Machine-learning estimates, not calculations

surrogate r2SCAN gives diffusing La interstitials in charge state +3 in zinc-blende ZnS a rate-limiting migration barrier of 1.36 eV.
ML-HSE06 gives the nearest-neighbour pair of S at a site normally held by Ge and the Sn-on-Si substitution in zinc-blende SiGe (an ordered alloy) a binding energy (attraction positive) for S_Ge(+1) + Sn_Si(0) → S_Ge–Sn_Si(+1) of 0.43 eV.
surrogate HSE06 gives the 1NN complex of the Cu_Zn substitutional defect with the Cu_Zn substitutional defect in wurtzite ZnO (space group P63mc) a binding energy (positive if they attract) (Fermi level at the conduction band's bottom) of 0.22 eV.
estimated HSE06 predicts that Ag in place of one Si atom paired with P at an O site in α-quartz SiO2 has a binding energy for Ag_Si(-1) + P_O(0) → Ag_Si–P_O(-1) of 5.28 eV.